Approximate values from a learned model (not simulated directly)

With ML-SCAN, we obtain for Tc3SiB2 [Pn-3m] a heat of formation of -0.29 eV atom⁻¹.
With ML-DFT-r2SCAN, we obtain for orthorhombic Y3ScSi8Mo8C4 [Cmc2_1] a heat of formation of -0.56 eV atom⁻¹.